C14H12ClCaN2O4 (No. 15) by ML-r²SCAN+rVV10 → conduction-band effective mass 8.6 m_0